Output of a DFT surrogate for real and hypothetical materials:

Calculations on Ag vacancy in SrYAgSeS2 [Cmcm] (in the growth that favours it most) with ML-r²SCAN+rVV10 with HSE06 band edges (remark: further charges may be stable) yield a formation energy for E_F in the middle of the band gap of 0.05 eV.

With ML-r²SCAN+rVV10, we obtain for AgCs2I6Sc [Fm-3m] a valence-band hole effective mass of 0.74 m0.

With ML-r²SCAN, we obtain for BaLaO13Si3Y3 [P-1] a compression modulus of 119 GPa.

With ML-r²SCAN+rVV10, we obtain for Ge4Se8Zn [P-4] a formation enthalpy of -0.31 eV per atom.

Calculations on a La3TaO7(100)/NaRhO2(10-14) stack with ML-r²SCAN+rVV10 with HSE06 band edges yield a VBO (La3TaO7 relative to NaRhO2) of -0.98 eV.

With ML-r²SCAN+rVV10, we obtain for the (0001) surface of CaO6RuS [P312] a surface energy γ of 0.99 J m-2.

With ML-r²SCAN+rVV10, we obtain for Cmcm HfGe2(021) on P63/mmc Ti2GaN(0001), fit 4 (remark: this method failed a lab check) an ideal work of separation of 3.83 J m-2.

With ML-r²SCAN+rVV10, we obtain for Ag2Se5 [Cc] (at 300 K) a lattice contribution to thermal conductivity in the isotopically pure limit of 0.39 W m-1 K-1.